Approximate values from a learned model for possibly hypothetical materials (not calculations).

[ML-r2SCAN+rVV10] BaAs₂S₄ [I222]: mean electron effective mass = 0.75 electron masses
[ML-r2SCAN+rVV10] B₂₂H₃₂Na₂O₁₆ [P2₁]: mean electron effective mass = 4.8 electron masses
[ML-r²SCAN] Cr₃Sr₃Ba₃SiO₁₇ [Cm]: mean electron effective mass = 17.8 electron masses
[ML-r²SCAN] La2MgSnO6 [R-3]: mean electron effective mass = 1.07 electron masses
[ML-r2SCAN+rVV10] Rb2Pb3Cl8 [C2/m]: mean electron effective mass = 0.81 electron masses
[ML-r²SCAN] K₃Ge₂Ta₃O₁₃ [P-62m]: mean electron effective mass = 0.83 electron masses
[ML-r2SCAN+rVV10] Nb₃SeICl₆ [P3]: mean electron effective mass = 5.2 electron masses
[ML-r2SCAN+U] GaTa3(PO4)6 [R3]: mean electron effective mass = 7.0 electron masses
[ML-r²SCAN] Ba6Ta2O11 [P1]: mean electron effective mass = 1.03 electron masses
[ML-r²SCAN] NiBaS₂ [Cmcm]: mean electron effective mass = 0.68 electron masses
[ML-r²SCAN] Zn₄Ge₃Pd₃O₁₆ [Cc]: mean electron effective mass = 1.48 electron masses
[ML-r²SCAN] MnBiSF₂ [Cmcm]: mean electron effective mass = 0.55 electron masses
[ML-r2SCAN+rVV10] C23H40N2O5 [P1]: mean electron effective mass = 11.3 electron masses
[ML-r2SCAN+U] Mn₂Rb₃F₇ [I4/mmm]: mean electron effective mass = 0.51 electron masses
[ML-r2SCAN+rVV10] Ti2SnPdO7 [P21]: mean electron effective mass = 2.36 electron masses
[ML-r²SCAN] KMnO4 [I41/a]: mean electron effective mass = 4.0 electron masses